ML estimates

## Cr (110)/ZnTiO3 (0001)
ML-r²SCAN+rVV10 with HSE06 band edges results
barrier height ΦBn: 1.0 eV

## Cm InGa3N4 (010) [wurtzite (11-20)] grown on C2/m Zn2V2O7 (110)
ML-r²SCAN+rVV10 results
remark: this method failed a lab check
ideal work of separation (W_sep): 1.5 J/m2